Surrogate-model predictions

3C-SiC in F-43m, nearest-neighbor pair of Sb on the Si site and F replacing a C atom by estimated HSE06 → charge-conserving binding energy for F_C(+1) + Sb_Si(+1) → F_C–Sb_Si(+2) 0.85 eV